Calculated results with some random noise added

Within approximate r2SCAN, W(Hf) diffusing via V(Hf) in charge state -2 in polar orthorhombic HfO2 is found to have a migration barrier (along [1 0 0]) of 3.15 eV.